Machine-learning estimates for materials that may not exist.

When rhombohedral MgInAlS$_{4}$ (space group R3m) is calculated with ML-HSE06, the predicted energy gap is 2.46 eV.

When the interface of Cd$_{x}$Mg$_{1-x}$Se (x = 0.125) with Al$_{x}$Ga$_{1-x}$Sb (x = 0.875) on AlSb(001) is calculated with ML-HSE06 + spin-orbit coupling (remark: this method failed a lab check), the valence-band edge of Cd$_{0.125}$Mg$_{0.875}$Se above that of Al$_{0.875}$Ga$_{0.125}$Sb is -1.89 eV.

We ran ML-r2SCAN on Gd2SnSe5 (space group Pbam) and found that its G-modulus is 35.8 GPa.

When rhombohedral TiP$_{2}$S$_{6}$ (space group R3) is calculated with ML-r2SCAN and r2SCAN+rVV10, the static ε$_{r}$ is 12.2.

We ran ML-r2SCAN+rVV10 with HSE06 band edges on monolayer α-In2Se3 (tetrahedral In down) on Mo(110) (remark: this method failed a lab check) and found that its Schottky barrier to the conduction band is 0.50 eV.

We ran ML-r2SCAN on Cs5SrPd9S12 (space group Fmm2) and found that its bulk modulus B$_{0}$ is 25.8 GPa.

We ran ML-HSE06 + spin-orbit coupling on the interface of Al$_{x}$Ga$_{1-x}$As (x = 0.125) with ZnSe$_{1-x}$Te$_{x}$ (x = 0.625) on GaAs(110) (remark: this method failed a lab check) and found that its conduction-band edge of ZnSe$_{0.375}$Te$_{0.625}$ above that of Al$_{0.125}$Ga$_{0.875}$As is 0.33 eV.

When a Li substitutional on Zn in triclinic ZnGa$_{3}$ON$_{3}$ (space group P1) is calculated with ML-HSE06 (remark: further charges may be stable), the acceptor ionization energy (0/-) is 0.61 eV.